Neural-network predictions for real and hypothetical materials (not calculations).

La3PdSi (space group C2/m, monoclinic) / ML-r2SCAN meta-GGA / cohesive energy: 4.78 eV/atom
Cs2AgUBr6 (space group I4/m, tetragonal) / ML-r2SCAN+rVV10 / predicted least direct gap: 1.53 eV
TlSeClF2 (space group P21/m, monoclinic) / ML-r2SCAN + SOC / valence spin splitting: 0.00 meV
amorphous Zn0.75Na0.25O0.88 / ML-r2SCAN+rVV10 (remark: a learned potential made the glass) / mean bond length: 2.082 Å